the tetragonal CdZnTe$_2$(001) [zincblende (100)]/matlockite-type PbBrF(001) heterointerface was studied in ML-r²SCAN+rVV10 with HSE06 band edges, where its valence offset (film less substrate) equals 2.66 eV.
P42/mnm FeF2(110) on P63mc CuI(10-10) was studied in ML-r²SCAN+rVV10 with HSE06 band edges, where its valence offset (film less substrate) equals -0.70 eV.
the antifluorite Na$_2$Te(110)/cubic CdSe(110) heterointerface, fit 2 was studied in ML-r²SCAN+rVV10 with HSE06 band edges, where its valence offset (film less substrate) equals -0.08 eV.
the tetragonal LaCuOS(001)/cubic CaS(100) heterointerface was studied in ML-r²SCAN+rVV10 with HSE06 band edges, where its valence offset (film less substrate) equals 1.29 eV.
Within ML-r²SCAN+rVV10 with HSE06 band edges, Pnma YCuS2(001) on F-43m SiGe(110) is found to have a valence offset (film less substrate) of -1.54 eV.
Within ML-r²SCAN+rVV10 with HSE06 band edges, the orthorhombic Cs$_2$P$_3$(001)/monoclinic As$_2$Te$_3$(100) heterointerface is found to have a valence offset (film less substrate) of 0.56 eV.
Within ML-r²SCAN+rVV10 with HSE06 band edges, Pnma CaTiO3(010) on I41/a SrWO4(001) is found to have a valence offset (film less substrate) of 1.52 eV.
Within ML-r²SCAN+rVV10 with HSE06 band edges, F-43m BeSe(110) on R3m MoS2(0001) is found to have a valence offset (film less substrate) of -0.72 eV.
P63mc AlN(10-10) on P21/c ZrO2(110) was studied in ML-r²SCAN+rVV10 with HSE06 band edges, where its valence offset (film less substrate) equals 1.16 eV.
Within ML-r²SCAN+rVV10 with HSE06 band edges, the trigonal CaMg$_2$N$_2$(0001)/SiC(110) (F$\bar{4}$3m) heterointerface is found to have a valence offset (film less substrate) of 0.10 eV.
the pyrochlore La$_2$Zr$_2$O$_7$(110)/hexagonal MoTe$_2$(0001) heterointerface was studied in ML-r²SCAN+rVV10 with HSE06 band edges, where its valence offset (film less substrate) equals -1.58 eV.
Within ML-r²SCAN+rVV10 with HSE06 band edges, the tetragonal Ba$_2$ZrO$_4$(110)/InSe(0001) (P$\bar{6}$m2) heterointerface is found to have a valence offset (film less substrate) of -0.66 eV.
P-4m2 InGaP2(112) [zincblende (110)] on P-4m2 HgCdTe2(100) [zincblende (110)] was studied in ML-r²SCAN+rVV10 with HSE06 band edges, where its valence offset (film less substrate) equals -0.16 eV.
F-43m Li2AgSb(110) on F-43m AlSb(110) was studied in ML-r²SCAN+rVV10 with HSE06 band edges, where its valence offset (film less substrate) equals 1.06 eV.
Within ML-r²SCAN+rVV10 with HSE06 band edges, the cubic BaSe(100)/tetragonal SnO$_2$(101) heterointerface, fit 2 is found to have a valence offset (film less substrate) of 1.88 eV.
the orthorhombic MgB$_4$(001)/cubic BeS(100) heterointerface, fit 2 was studied in ML-r²SCAN+rVV10 with HSE06 band edges, where its valence offset (film less substrate) equals 2.62 eV.
Within ML-r²SCAN+rVV10 with HSE06 band edges, the monoclinic Gd$_3$BiO$_3$(100)/tetragonal TeO$_2$(110) heterointerface (remark: 4f levels left out) is found to have a valence offset (film less substrate) of 3.49 eV.
Within ML-r²SCAN+rVV10 with HSE06 band edges, the tetragonal NaMgAs(101)/tetragonal SnO$_2$(110) heterointerface is found to have a valence offset (film less substrate) of 3.10 eV.
Within ML-r²SCAN+rVV10 with HSE06 band edges, the cubic K$_2$SiF$_6$(111)/cubic CsAu(100) heterointerface is found to have a valence offset (film less substrate) of -5.82 eV.
Within ML-r²SCAN+rVV10 with HSE06 band edges, the trigonal CaMg$_2$N$_2$(10$\bar{1}$1)/tetragonal BaS$_3$(001) heterointerface is found to have a valence offset (film less substrate) of 1.65 eV.
Within ML-r²SCAN+rVV10 with HSE06 band edges, the cubic KBr(110)/tetragonal BiOCl(001) heterointerface is found to have a valence offset (film less substrate) of 1.42 eV.
the trigonal PtS$_2$(0001)/orthorhombic Sr$_2$Sn(001) heterointerface was studied in ML-r²SCAN+rVV10 with HSE06 band edges, where its valence offset (film less substrate) equals -0.69 eV.
the trigonal HfS$_2$(0001)/cubic SrF$_2$(110) heterointerface was studied in ML-r²SCAN+rVV10 with HSE06 band edges, where its valence offset (film less substrate) equals 1.85 eV.
Within ML-r²SCAN+rVV10 with HSE06 band edges, the cubic C(110)/tetragonal InGaAs$_2$(112) [zincblende (110)] heterointerface is found to have a valence offset (film less substrate) of -0.37 eV.